Surrogate-model predictions for possibly hypothetical materials (not simulated directly)

We ran ML-DFT (r2SCAN) on the (112) face of SrY3O5 in Cmcm and found that its surface energy is 0.94 J/m². We ran ML-r2SCAN+U on the (110) face of Rb2NiO2 in I4/mmm and found that its surface energy is 0.24 J/m².